Estimates for ideal, clean interfaces

## orthorhombic platinum digermanide (101) on a tetragonal Nb3B2(100) substrate
ML-estimated r²SCAN+rVV10 results
work of separation: 3.76 J/m²

## orthorhombic vanadium monoboride (010) on a fcc nickel(100) substrate
ML-estimated r²SCAN+rVV10 results
work of separation: 5.57 J/m²

## orthorhombic germanium selenide (100) on a rhombohedral cadmium cyanamide (11-20) substrate
ML-estimated r²SCAN+rVV10 results
work of separation: 0.45 J/m²

## trigonal titanium diselenide (0001) on a hcp lutetium(10-11) substrate
ML-estimated r²SCAN+rVV10 results
work of separation: 3.04 J/m²

## cubic cobalt aluminide (111) on a tetragonal barium titanate (100) substrate
ML-estimated r²SCAN+rVV10 results
remark: this method failed a lab check: work of separation
work of separation: 2.42 J/m²

## TiSi2-type RuAl2(001) on a tetragonal barium tritelluride (101) substrate
ML-estimated r²SCAN+rVV10 results
work of separation: 1.16 J/m²

## Pm-3m TiIr3(111) on R3m MoS2(0001)
ML-estimated r²SCAN+rVV10 results
remark: this method failed a lab check: work of separation
work of separation: 1.92 J/m²

## P213 CoSi(111) on Fm-3m Au(111)
ML-estimated r²SCAN+rVV10 results
work of separation: 2.56 J/m²

## orthorhombic vanadium monoboride (010) on a cubic osmium monosilicide (100) substrate
ML-estimated r²SCAN+rVV10 results
remark: this method failed a lab check: work of separation
work of separation: 5.25 J/m²

## cubic lanthanum dihydride (110) on a rock-salt magnesium oxide (100) substrate
ML-estimated r²SCAN+rVV10 results
remark: this method failed a lab check: work of separation
work of separation: 0.68 J/m²

## I4/mmm VNi3(001) on Fm-3m Rh(111)
ML-estimated r²SCAN+rVV10 results
work of separation: 5.75 J/m²

## tetragonal niobium arsenide (001) on a rhombohedral ScAlCO(01-12) substrate
ML-estimated r²SCAN+rVV10 results
remark: this method failed a lab check: work of separation
work of separation: 1.6 J/m²

## rhombohedral bismuth selenide (0001) on a trigonal magnesium iodide (0001) substrate
ML-estimated r²SCAN+rVV10 results
work of separation: 0.23 J/m²

## fcc cobalt(100) on a rhombohedral In6WO12(12-3-1) substrate
ML-estimated r²SCAN+rVV10 results
remark: this method failed a lab check: work of separation
work of separation: 1.91 J/m²

## bcc niobium(110) on a tetragonal Ta4N5(001) substrate
ML-estimated r²SCAN+rVV10 results
work of separation: 3.43 J/m²

## P63/mmc WS2(0001) on Pnma BaCO3(001)
ML-estimated r²SCAN+rVV10 results
work of separation: 0.28 J/m²